Machine-learning estimates, not calculations

wurtzite gallium nitride, vacancy-mediated chlorine diffusion on the nitrogen sublattice, q = +1 | ML-predicted r2SCAN | migration barrier: 4.35 eV
baddeleyite-type hafnium oxide, complex of a substitutional beryllium impurity at the hafnium site and a substitutional carbon impurity at the oxygen site | ML-estimated HSE06 (remark: shallow levels aren't counted) | transition level above valence band (0/-4): 4 eV
α-germanium, complex of palladium at a substitutional site and interstitial hydrogen | estimated HSE06 | binding energy (positive if they attract) (between neutral defects): 1.54 eV
SiC [F-43m], P migration by the interstitial mechanism, 3C, charge +1 | ML-HSE06 | migration barrier: 1.9 eV
θ-Al2O3 [C2/m], Te on O's site next to a vacancy of Al | estimated HSE06 | binding energy (positive if they attract) (Te_O(0) + v_Al(-1) → Te_O–v_Al(-1)): 4.97 eV
zinc-blende gallium phosphide, migration of the boron interstitial, q = 0 | ML-predicted r2SCAN | migration barrier: 0.88 eV
α-quartz germanium dioxide, complex of a substitutional molybdenum impurity at the germanium site and interstitial hydrogen | surrogate HSE06 | binding energy (positive if they attract) (Fermi level at the conduction band's bottom): 0.94 eV
zinc-blende GaAs [F-43m], C on As's site next to interstitial Co | ML-estimated HSE06 | binding energy (positive if they attract) (between neutral defects): 1.82 eV
α-tin monoxide [P4/nmm], complex of a substitutional sodium impurity at the tin site and a substitutional silicon impurity at the tin site | ML-HSE06 | binding energy (positive if they attract) (Fermi level at the valence band's top): 0.3 eV
cassiterite (tin dioxide), complex of a substitutional zinc impurity at the tin site and interstitial fluorine | ML-estimated HSE06 | binding energy (positive if they attract) (Zn_Sn(+1) + F_i(+1) → Zn_Sn–F_i(+2)): 0.53 eV
C-type scandium oxide, complex of a missing oxygen atom and interstitial chlorine | surrogate HSE06 | binding energy (positive if they attract) (v_O(+1) + Cl_i(-1) → v_O–Cl_i(0)): 1.6 eV
B1 magnesium oxide, complex of a substitutional carbon impurity at the oxygen site and a substitutional tin impurity at the magnesium site | estimated HSE06 (remark: shallow levels aren't counted) | transition level above valence band (+6/+4): 0.76 eV
beta-silicon nitride, complex of a substitutional hafnium impurity at the silicon site and a missing nitrogen atom | ML-estimated HSE06 | binding energy (positive if they attract) (Hf_Si(0) + v_N(+3) → Hf_Si–v_N(+3)): 1.05 eV
InGaZnO4 [P2/m], Cd on Zn's site next to a vacancy of O, an ordered alloy | ML-predicted HSE06 | binding energy (positive if they attract) (Cd_Zn(0) + v_O(+2) → Cd_Zn–v_O(+2)): 0.06 eV
cubic C (carbon) [Fd-3m], complex of aluminum at a substitutional site and gallium at a substitutional site | ML-HSE06 | binding energy (positive if they attract) (between neutral defects): 2.89 eV
α-quartz silica, migration of the gallium interstitial, q = +3 | estimated r2SCAN | migration barrier: 0.19 eV
wurtzite ZnO [P63mc], As on O's site next to P on Zn's site | surrogate HSE06 (remark: shallow levels aren't counted) | transition level above valence band (+2/0): 2.21 eV
zircon-type ZrSiO4, complex of a substitutional yttrium impurity at the zirconium site and interstitial vanadium | estimated HSE06 (remark: shallow levels aren't counted) | transition level below conduction band (+1/0): 2.43 eV
w-aluminum nitride, complex of a substitutional beryllium impurity at the aluminum site and a substitutional potassium impurity at the aluminum site | ML-predicted HSE06 (remark: shallow levels aren't counted) | transition level above valence band (+2/+1): 0.19 eV
rhombohedral lanthanum aluminate, complex of a substitutional indium impurity at the aluminum site and a missing lanthanum atom | ML-HSE06 | binding energy (positive if they attract) (In_Al(+1) + v_La(+1) → In_Al–v_La(+2)): 0.64 eV
zinc-blende boron arsenide, migration of the ruthenium interstitial, q = 0 | ML-r2SCAN | migration barrier: 1.82 eV
zinc-blende SiGe, complex of a substitutional aluminum impurity at the germanium site and a substitutional nitrogen impurity at the silicon site, an ordered alloy | surrogate HSE06 | binding energy (positive if they attract) (Al_Ge(-1) + N_Si(+1) → Al_Ge–N_Si(0)): 1.19 eV
c-silicon, complex of vanadium at a substitutional site and interstitial chlorine | ML-predicted HSE06 | binding energy (positive if they attract) (vanadium_Si(+1) + Cl_i(+1) → vanadium_Si–Cl_i(+2)): 0.39 eV
zinc-blende indium phosphide [F-43m], complex of a substitutional boron impurity at the indium site and a missing indium atom | ML-predicted HSE06 (remark: shallow levels aren't counted) | transition level below conduction band (+1/0): 1.13 eV
bixbyite yttrium oxide, complex of a substitutional iodine impurity at the oxygen site and a substitutional silicon impurity at the oxygen site | ML-HSE06 | binding energy (positive if they attract) (between neutral defects): 2.59 eV
HfSiO4 [I41/amd], Ga on Si's site next to In on Hf's site | ML-HSE06 | binding energy (positive if they attract) (between neutral defects): 0.54 eV
β-gallium oxide [C2/m], complex of a substitutional silver impurity at the gallium site and a substitutional fluorine impurity at the oxygen site | ML-HSE06 (remark: shallow levels aren't counted) | transition level above valence band (+2/+1): 0.19 eV
2H-tungsten diselenide [P63/mmc], complex of a substitutional fluorine impurity at the selenium site and interstitial tungsten | surrogate HSE06 | binding energy (positive if they attract) (F_Se(+1) + W_i(+1) → F_Se–W_i(+2)): 0.6 eV
CuAu-type InGaAs2, complex of a substitutional calcium impurity at the gallium site and interstitial manganese, an ordered alloy | ML-predicted HSE06 | binding energy (positive if they attract) (Ca_Ga(-1) + Mn_i(+1) → Ca_Ga–Mn_i(0)): 0.56 eV
monoclinic zirconia, complex of interstitial fluorine and interstitial iron | ML-predicted HSE06 | binding energy (positive if they attract) (F_i(0) + Fe_i(+3) → F_i–Fe_i(+3)): 0.36 eV
monoclinic HfZrO4 (HZO) [Pc], complex of a substitutional barium impurity at the hafnium site and a substitutional magnesium impurity at the zirconium site, an ordered alloy | ML-HSE06 | binding energy (positive if they attract) (Ba_Hf(0) + Mg_Zr(-2) → Ba_Hf–Mg_Zr(-2)): 1.1 eV
bixbyite indium oxide, migration of the gallium interstitial, q = +1 | surrogate HSE06 | migration barrier: 0.94 eV